Estimates from a network trained on simulations.

1. ScNb4Co3Si7Ge2 in Pm, No. 6: ML-r²SCAN DOS at the Fermi level 0.372 per eV per atom
2. Ca5V3O8 in Amm2: ML-r²SCAN+U net spin moment 0.000 μB/atom